Estimates for ideal, clean interfaces

Crystal & Theory & W_sep [J m⁻²] \\
\hline
film of orthorhombic Cu₂CdGeS₄(010) on hexagonal GaN(10-10) & ML-estimated r2SCAN+rVV10 & 0.7 \\
film of cubic VN(100) on tetragonal Mn₂Au(103) & ML-estimated r2SCAN+rVV10 & 2.3 \\
film of orthorhombic IrSi(101) on orthorhombic Nb₅B₆(010) & ML-estimated r2SCAN+rVV10 & 4.4 \\
Pnma GdScO3(100) on Pnnm PtO2(010) & ML-estimated r2SCAN+rVV10 & 2.7 \\